Estimates for ideal, clean interfaces

PdCoO2 (0001)/CuMnAs (100) interface by ML-predicted r2SCAN+rVV10 -> work of separation per unit area 4.18 J/m^2
R-3c Al2O3(0001) on R-3m RbYS2(0001) by ML-predicted r2SCAN+rVV10 -> work of separation per unit area 0.44 J/m^2
ZrRu (110)/gadolinium niobate (110) interface by ML-predicted r2SCAN+rVV10 (remark: this method failed a lab check: work of separation) -> work of separation per unit area 1.95 J/m^2
sodium (100)/scandium disilicate (010) interface by ML-predicted r2SCAN+rVV10 (remark: this method failed a lab check: work of separation) -> work of separation per unit area 0.81 J/m^2
gallium (100)/trigonal lanthanum oxide (0001) interface by ML-predicted r2SCAN+rVV10 (remark: this method failed a lab check: work of separation) -> work of separation per unit area 0.68 J/m^2
palladium diarsenide (110)/aluminum (100) interface by ML-predicted r2SCAN+rVV10 -> work of separation per unit area 1.88 J/m^2
Ru2B3 (10-10)/PtCoO2 (01-12) interface by ML-predicted r2SCAN+rVV10 -> work of separation per unit area 3.53 J/m^2
aluminum (100)/YPt3 (100) interface by ML-predicted r2SCAN+rVV10 -> work of separation per unit area 5.47 J/m^2